# Values estimated by a neural network for materials that may not exist (not first-principles results)

ML-r2SCAN+rVV10 with HSE06 band edges predicts that a vacant zinc site in Mg<sub>3</sub>Zn<sub>9</sub>Cu<sub>2</sub>Te<sub>12</sub>S in Pm, monoclinic (at the allowed chemical potentials that minimize its formation energy) (remark: further charges may be stable) has a formation energy with the Fermi level at midgap of 0.16 eV.
ML-r2SCAN with HSE06 band edges predicts that aluminum incorporated on the silicon sublattice in Cu<sub>2</sub>SiSe<sub>3</sub> in Cc, monoclinic (at the allowed chemical potentials that minimize its formation energy) (remark: further charges may be stable) has a formation energy with the Fermi level at midgap of -0.03 eV.
ML-r2SCAN with HSE06 band edges predicts that Fe vacancy in Na2Fe2SeS3 in Cmmm (in the growth that favours it most) (remark: further charges may be stable) has a formation energy with the Fermi level at midgap of 1.43 eV.
ML-r2SCAN with HSE06 band edges gives magnesium incorporated on the yttrium sublattice in yttrium arsenate in I4<sub>1</sub>/amd, tetragonal (at the allowed chemical potentials that minimize its formation energy) (remark: further charges may be stable) a formation energy with the Fermi level at midgap of 0.94 eV.